# Machine-learning estimates for known or invented materials (not calculations)

Ir(111)–Si2N2O(010) interface by ML-r2SCAN+rVV10 (remark: this method failed a lab check) -> work of separation W_sep 2.29 J/m2
Be(0001) on O-ended PdCoO2(0001) (delafossite structure) by ML-r2SCAN+rVV10 (remark: this method failed a lab check) -> work of separation W_sep 3.92 J/m2
Pb(001)–Al2SiO5(101) interface by ML-r2SCAN+rVV10 (remark: this method failed a lab check) -> work of separation W_sep 0.34 J/m2
Ti(0001)–MoB2(10−14) interface by ML-r2SCAN+rVV10 (remark: this method failed a lab check) -> work of separation W_sep 5.24 J/m2
Hf(0001) on Si-ended V3Si(111) (A15 structure) by ML-r2SCAN+rVV10 (remark: this method failed a lab check) -> work of separation W_sep 4.05 J/m2
Ga(010) on NaF(110) (rock salt structure) by ML-r2SCAN+rVV10 (remark: this method failed a lab check) -> work of separation W_sep 0.50 J/m2
Co(0001)–CdF2(110) interface by ML-r2SCAN+rVV10 (remark: this method failed a lab check) -> work of separation W_sep 1.23 J/m2
K(110) on NiSi(210) (MnP structure) by ML-r2SCAN+rVV10 (remark: this method failed a lab check) -> work of separation W_sep 1.34 J/m2